ML estimates for materials that may not exist:

When the Rh (001)/Li₂O (110) interface is calculated with ML-r2SCAN+rVV10 with HSE06 band edges, the Schottky barrier height for electrons is 3.74 eV.
When the Mo (110)/diamond-type C (110) interface is calculated with ML-r2SCAN+rVV10 with HSE06 band edges, the Schottky barrier height for electrons is 4.14 eV.
We ran ML-r2SCAN+rVV10 with HSE06 band edges on the Pt (111)/PbF₂ (110) interface and found that its Schottky barrier height for electrons is 3.34 eV.
When the RuAl (110)/ZrSiO₄ (101) interface is calculated with ML-r2SCAN+rVV10 with HSE06 band edges, the Schottky barrier height for electrons is 2.77 eV.
When the V (110)/quartz-type SiO₂ (0001) interface is calculated with ML-r2SCAN+rVV10 with HSE06 band edges, the Schottky barrier height for electrons is 2.17 eV.
When the Co (0001)/SrF₂ (110) interface is calculated with ML-r2SCAN+rVV10 with HSE06 band edges, the Schottky barrier height for electrons is 3.85 eV.
We ran ML-r2SCAN+rVV10 with HSE06 band edges on Cr(110) on NaF(110) (rock salt structure) and found that its Schottky barrier height for electrons is 2.31 eV.
We ran ML-r2SCAN+rVV10 with HSE06 band edges on the Co (0001)/KCl (001) interface and found that its Schottky barrier height for electrons is 2.78 eV.
We ran ML-r2SCAN+rVV10 with HSE06 band edges on Zr(0001) on In2O3(11−20) (corundum structure) and found that its Schottky barrier height for electrons is -0.60 eV.
When NiAl(110) on Al2SiO5(101) (andalusite structure) is calculated with ML-r2SCAN+rVV10 with HSE06 band edges, the Schottky barrier height for electrons is 2.74 eV.
When the Re (0001)/α-silicon nitride-type Si₃N₄ (101̄0) interface is calculated with ML-r2SCAN+rVV10 with HSE06 band edges, the Schottky barrier height for electrons is 3.90 eV.
We ran ML-r2SCAN+rVV10 with HSE06 band edges on the Ir (001)/KCl (001) interface and found that its Schottky barrier height for electrons is 3.19 eV.
We ran ML-r2SCAN+rVV10 with HSE06 band edges on the Cu (111)/Sr-terminated SrZrO₃ (101) interface and found that its Schottky barrier height for electrons is 1.99 eV.
When the Co (0001)/Sr-terminated SrSnO₃ (010) interface is calculated with ML-r2SCAN+rVV10 with HSE06 band edges, the Schottky barrier height for electrons is 0.27 eV.
We ran ML-r2SCAN+rVV10 with HSE06 band edges on the CuPd (110)/La-terminated La₂SiO₅ (010) interface and found that its Schottky barrier height for electrons is 2.89 eV.
We ran ML-r2SCAN+rVV10 with HSE06 band edges on CuPd(110) on MgTiO3(0001) (ilmenite structure) and found that its Schottky barrier height for electrons is 2.39 eV.
We ran ML-r2SCAN+rVV10 with HSE06 band edges on the Nb (110)/AlPO₄ (101̄2) interface and found that its Schottky barrier height for electrons is 2.69 eV.
When the Ru (0001)/β-gallia-type Ga₂O₃ (010) interface is calculated with ML-r2SCAN+rVV10 with HSE06 band edges, the Schottky barrier height for electrons is 1.14 eV.
When the CuAu (101)/SrO-terminated SrTiO₃ (001) interface is calculated with ML-r2SCAN+rVV10 with HSE06 band edges, the Schottky barrier height for electrons is 1.51 eV.
We ran ML-r2SCAN+rVV10 with HSE06 band edges on the Cu (111)/BeO (101̄0) interface and found that its Schottky barrier height for electrons is 5.34 eV.
When the Rh (001)/GaPO₄ (011̄2) interface is calculated with ML-r2SCAN+rVV10 with HSE06 band edges, the Schottky barrier height for electrons is 2.71 eV.
When the La (111)/CaO (001) interface is calculated with ML-r2SCAN+rVV10 with HSE06 band edges, the Schottky barrier height for electrons is 1.27 eV.
We ran ML-r2SCAN+rVV10 with HSE06 band edges on the Mo (110)/CaSnO₃ (001) interface and found that its Schottky barrier height for electrons is 0.17 eV.
We ran ML-r2SCAN+rVV10 with HSE06 band edges on the TiN (001)/Bi₂O₃ (010) interface and found that its Schottky barrier height for electrons is 0.55 eV.
We ran ML-r2SCAN+rVV10 with HSE06 band edges on the Au (001)/LaPO₄ (001) interface and found that its Schottky barrier height for electrons is 3.89 eV.
We ran ML-r2SCAN+rVV10 with HSE06 band edges on the Ni (001)/AlN (112̄0) interface and found that its Schottky barrier height for electrons is 3.09 eV.
We ran ML-r2SCAN+rVV10 with HSE06 band edges on the Rh (111)/MgF₂ (100) interface and found that its Schottky barrier height for electrons is 3.15 eV.
We ran ML-r2SCAN+rVV10 with HSE06 band edges on Ce(001) on BaO(110) (rock salt structure) and found that its Schottky barrier height for electrons is -0.17 eV.
We ran ML-r2SCAN+rVV10 with HSE06 band edges on the Ru (0001)/LaOCl (001) interface and found that its Schottky barrier height for electrons is 1.78 eV.
We ran ML-r2SCAN+rVV10 with HSE06 band edges on Cr(110) on CaO(110) (rock salt structure) and found that its Schottky barrier height for electrons is 1.52 eV.
When Tl(0001) on Al2O3(100) (β-gallia structure) is calculated with ML-r2SCAN+rVV10 with HSE06 band edges, the Schottky barrier height for electrons is 2.12 eV.
When the Mo (110)/Li₂O (110) interface is calculated with ML-r2SCAN+rVV10 with HSE06 band edges, the Schottky barrier height for electrons is 2.91 eV.